Neural-network predictions for known or invented materials (not first-principles results).

When Na in an interstitial position in ZrBa2O4 (I4/mmm) is calculated with an ML model of the study of a defect (r2SCAN, against HSE06's band edges) (remark: further charges may be stable), the defect formation energy at mid-gap under the most favorable growth conditions is 0.47 eV.

When As incorporated on the Se sublattice in Be2Y2Sr2Se7 (P6_3mc) (in the growth that favours it most) is calculated with ML-r2SCAN with HSE06 band edges (remark: further charges may be stable), the defect formation energy at mid-gap is 1.09 eV.

When Br incorporated on the S sublattice in arsenic trisulfide (P2_1/c) (in the growth that favours it most) is calculated with ML-r2SCAN+rVV10 with HSE06 band edges (remark: further charges may be stable), the defect formation energy at mid-gap is 1.34 eV.

When Y incorporated on the Sr sublattice in strontium sulfide (Fm-3m) (in the growth that favours it most) is calculated with ML-r2SCAN+rVV10 with HSE06 band edges (remark: further charges may be stable), the defect formation energy at mid-gap is -1.14 eV.